Surrogate-model predictions

Within ML-HSE06, F on As's site next to interstitial Li in zinc-blende BAs (remark: shallow levels aren't counted) is found to have a depth of the 0/-1 level below the CBM of 0.81 eV. A nearest-neighbor pair of germanium at a silicon site and substitutional silver on the silicon sublattice in β-Si3N4 was studied in ML-predicted HSE06 (remark: shallow levels aren't counted), where its depth of the -1/-2 level below the CBM equals 3.6 eV. The nearest-neighbour pair of a single Cu interstitial and substitutional La on the Al site in α-Al2O3 (space group R-3c) was studied in ML-estimated HSE06 (remark: shallow levels aren't counted), where its E_C − ε(+3/+2) equals 7.18 eV. A vacancy of O next to interstitial Cu in baddeleyite-type HfO2 was studied in surrogate HSE06 (remark: shallow levels aren't counted), where its +4/+3 thermodynamic level below the CBM equals 4.16 eV.